Values estimated by a neural network for real and hypothetical materials (not calculations):

compound & symmetry & system & theory & remark & result \\
\hline
amorphous Ta65Sr19Ti12Y4 oxide & - & - & ML-r2SCAN+rVV10 & a learned potential made the glass & ΔE$_f$ -3.19 eV atom⁻¹ \\
TiAl(101) in contact with HfSiO$_4$(101) & - & - & ML-r2SCAN+rVV10 with HSE06 band edges & - & Φ$_{Bn}$ 2.83 eV \\
SiTeI & C2/m & - & ML-r2SCAN+rVV10 & - & predicted VBM–CBM gap 1.30 eV \\
C14H9BrOS & P21 & O vacancy, in the growth that favours it most & ML-r2SCAN with HSE06 band edges & further charges may be stable & formation energy with the Fermi level at midgap 0.97 eV \\
PdGdSb$_2$ & P4/nmm & - & ML-r²SCAN & - & bulk modulus B$_0$ 77 GPa \\
HgAgEuCsFr$_2$Br$_9$ & Pmm2 & - & ML-r2SCAN+rVV10 & - & plasma frequency ω$_p$ 0.65 eV \\
Fe$_3$BeTa$_3$TeSe$_{16}$ & P2$_1$/c & (011)-oriented surface & ML-r²SCAN & - & surface formation energy 0.12 J m⁻² \\
BaMo3O10 & P21/c & Ca on Ba's site & ML-r2SCAN with HSE06 band edges & further charges may be stable & ε(0/+) − E$_v$ 0.97 eV \\